Estimates from a network trained on simulations for known or invented materials (not calculations)

With ML-r2SCAN+rVV10, we obtain for the TiN(110)/ML MoSSe (Se side down) junction an unrelaxed W_sep of 1.11 J m⁻².
With ML-r2SCAN+rVV10, we obtain for NaGe10CrTe8Se4 in #4 a shear modulus G of 19.2 GPa.
Calculations on La2Re3Hf in #11 with ML-DFT (r2SCAN) yield a predicted bandgap of 0.00 eV.
Calculations on a Se_i center in Cs2GeSe3 in #64 (at the chemical potential limit most favorable to the defect) with ML-r2SCAN with HSE06 band edges (remark: further charges may be stable) yield a defect formation energy E^f for a mid-gap Fermi level of 0.77 eV.
Calculations on NaHFeO2 in #12 with ML-r2SCAN+U (remark: without LO-TO splitting) yield a highest-frequency Γ mode without LO–TO splitting of 2769 cm-1.
Calculations on a Na2FeAlSi4O12(21-1) slab in #5 (from the bulk band edges) with ML-hybrid DFT (HSE06) yield an ionization energy of 8.36 eV.
With ML-r2SCAN with HSE06 band edges, we obtain for a v_S center in BeZnS2 in #26 (remark: further charges may be stable) a (0/-) CTL above the VBM of 3.29 eV.
Calculations on Sc8AlBAs6 in #44 with ML-DFT (r2SCAN) yield a predicted bandgap of 0.00 eV.
Calculations on Ar(100) deposited on Hf(0001) with ML-r2SCAN+rVV10 (remark: this method failed a lab check) yield a work of separation (WoS) of 0.27 J m⁻².
With ML-r2SCAN+U, we obtain for Fe3Se2(PSe4)2 in #14 (remark: without LO-TO splitting) a highest-frequency Γ mode without LO–TO splitting of 455 cm-1.
With ML-DFT (r2SCAN), we obtain for Y2Pd3PtGe4 in #115 a shear modulus G of 30.0 GPa.
With ML-r2SCAN+rVV10 with HSE06 band edges, we obtain for ZnF2(100) (rutile structure) covered by Tl(0001) an Ec − EF at the interface of 0.25 eV.